ML estimates for possibly hypothetical materials (not first-principles results)

At the ML-r2SCAN level, Lu and As on each other's sites in LuAs7O19 (space group P-6c2) (charge: 0) shows an antisite pair formation energy (nearby sites) of 3.4 eV.
According to ML-r2SCAN, Al and Zn on each other's sites in Ir5ZnAl2B2 (space group P4/mbm) (charge: 0) has an antisite pair formation energy (nearby sites) of 0.2 eV.
According to ML-r2SCAN+U, the Ca_Fe + Fe_Ca antisite pair in orthorhombic Ca2FeScO5 (space group Pmc2_1) (charge: 0) has an antisite pair formation energy (nearby sites) of 2.1 eV.
According to ML-r2SCAN, Sn and Si on each other's sites in SiSnO4 (space group Cmmm) (charge: 0) has an antisite pair formation energy (nearby sites) of -0.3 eV.
According to ML-r2SCAN+U, the Ba_Mo + Mo_Ba antisite pair in orthorhombic BaMoO3 (space group Pnma) (charge: 0) has an antisite pair formation energy (nearby sites) of 6.2 eV.
At the ML-r2SCAN level, the Ba_Bi + Bi_Ba antisite pair in monoclinic barium bismuthate (space group C2/m) (charge: 0) shows an antisite pair formation energy (nearby sites) of 1.8 eV.
At the ML-r2SCAN+rVV10 level, the Zn_Sn + Sn_Zn antisite pair in tetragonal zinc tin arsenide (space group I-42d) (charge: 0) shows an antisite pair formation energy (nearby sites) of 0.7 eV.
At the ML-r2SCAN level, the In_Mn + Mn_In antisite pair in orthorhombic SrMnIn4 (space group Cmcm) (charge: 0) shows an antisite pair formation energy (nearby sites) of 0.5 eV.
According to ML-r2SCAN, the P_Sc + Sc_P antisite pair in hexagonal Sc2TlP (space group P6_3/mmc) (charge: 0) has an antisite pair formation energy (nearby sites) of 6.5 eV.
According to ML-r2SCAN, the Rh_Sn + Sn_Rh antisite pair in tetragonal RhSn3 (space group I4_1/acd) (charge: 0) has an antisite pair formation energy (nearby sites) of 2.4 eV.
At the ML-r2SCAN+U level, the Fe_Sn + Sn_Fe antisite pair in monoclinic FeSn2O2(PO4)2 (space group P2_1/c) (charge: 0) shows an antisite pair formation energy (nearby sites) of 0.9 eV.
At the ML-r2SCAN+rVV10 level, the Cu_F + F_Cu antisite pair in monoclinic AgCu2F6 (space group P2_1/c) (charge: 0) shows an antisite pair formation energy (nearby sites) of 3.2 eV.
At the ML-r2SCAN level, the Ge_Pd + Pd_Ge antisite pair in cubic BaPdGe (space group P2_13) (charge: 0) shows an antisite pair formation energy (nearby sites) of 1.6 eV.
At the ML-r2SCAN+rVV10 level, the O_S + S_O antisite pair in triclinic Te3SO8 (space group P-1) (charge: 0) shows an antisite pair formation energy (nearby sites) of 8.0 eV.
At the ML-r2SCAN level, the Zr_Sr + Sr_Zr antisite pair in rhombohedral Sr24Hf5ZrO36 (space group R3) (charge: 0) shows an antisite pair formation energy (nearby sites) of 1.0 eV.
According to ML-r2SCAN+rVV10, the Se_Sb + Sb_Se antisite pair in rhombohedral Li3Ag3SbAsSe4S4 (space group R3) (charge: 0) has an antisite pair formation energy (nearby sites) of 2.3 eV.
At the ML-r2SCAN level, the Pd_Cu + Cu_Pd antisite pair in cubic Cu3Pd (space group Pm-3n) (charge: 0) shows an antisite pair formation energy (nearby sites) of 0.5 eV.
According to ML-r2SCAN, the Au_Sr + Sr_Au antisite pair in orthorhombic SrAu (space group Cmcm) (charge: 0) has an antisite pair formation energy (nearby sites) of 3.5 eV.
At the ML-r2SCAN level, O and Ge on each other's sites in Y2Ge2O7 (space group C2/m) (charge: 0) shows an antisite pair formation energy (nearby sites) of 9.5 eV.
According to ML-r2SCAN+rVV10, the As_Te + Te_As antisite pair in monoclinic arsenic telluride (space group C2/m) (charge: 0) has an antisite pair formation energy (nearby sites) of 0.6 eV.
At the ML-r2SCAN level, the Ni_Nb + Nb_Ni antisite pair in orthorhombic NbNiP (space group Pnma) (charge: 0) shows an antisite pair formation energy (nearby sites) of 3.0 eV.
At the ML-r2SCAN level, B and W on each other's sites in Ti3W4B8 (space group Imm2) (charge: 0) shows an antisite pair formation energy (nearby sites) of 7.0 eV.
At the ML-r2SCAN level, the Sc_Pd + Pd_Sc antisite pair in orthorhombic SrPdSc2 (space group Cmcm) (charge: 0) shows an antisite pair formation energy (nearby sites) of 1.7 eV.
According to ML-r2SCAN, the Pt_Sr + Sr_Pt antisite pair in orthorhombic Sr3Pt5 (space group Cmcm) (charge: 0) has an antisite pair formation energy (nearby sites) of 3.8 eV.